Machine-learned estimates follow: all values approximate what the named method would give, and none is a calculation or measurement. Some random noise has been added.

Surrogate DFT-r2SCAN | In (101) on La-terminated La2SiO5 (010) with an amount of fluorine equivalent to 1/3 ML trapped beneath the film (remark: not checked against measurements) | impurity-modified work of separation | 1.1 J/m2
Applied to the Sb (0001)/LaPO4 (010) stack with 7.0 atoms of carbon per square nanometre between the layers (remark: not checked against measurements), surrogate DFT-r2SCAN gives the relaxed film-substrate work of separation as 0.03 J/m2.
With exchange and correlation described by surrogate DFT-r2SCAN, the relaxed work of separation for a layer of Cu (001) on a substrate of V-terminated V2AlC (0001) with 6.0 atoms of chlorine per square nanometre sandwiched between them (remark: not checked against measurements) is 0.2 J/m2.
Using surrogate r2SCAN+rVV10, we find that the separation energy per unit area (after relaxation, impurity kept on the side that minimizes the energy) for Pb (111) on Nb-terminated NbB2 (0001) with oxygen at 1.29 monolayer coverage between them (remark: this method has passed no lab check, and failed one on pairs that react) is 0.9 J/m2.
The interfacial work of separation that surrogate r2SCAN+rVV10 assigns to TaN-terminated Ta2N (-12-11) covered first with oxygen at a coverage of 1.86 ML and then with Sr (111) (remark: this method has passed no lab check, and failed one on pairs that react) is about 1.88 J/m2.
Result for the Sn (100)/Ta-terminated TaB2 (0001) interface after the addition of nitrogen at a coverage of 1/3 ML (remark: not checked against measurements), surrogate DFT-r2SCAN level, work of separation after relaxation: 1.6 J/m2.
Method: surrogate r2SCAN+rVV10; property: work of separation (relaxed separated slabs minus the joined interface, per unit area, with the impurity on its preferred side); structure: Si2N2O (110) coated with Sc (0001), with nitrogen impurities at 1.4e15 cm⁻² at the boundary (remark: this method failed its lab check); value: about 1.9 J/m2.
For the interfacial work of separation (both surfaces relaxed, impurity retained by the one that binds it more strongly) for the Au (111)/BaO-terminated BaZrO3 (001) interface after the addition of boron at 0.46 monolayer coverage (remark: this method failed a lab check: a work of adhesion's change between two substrates), the surrogate r2SCAN+rVV10 value is about 2.05 J/m2.
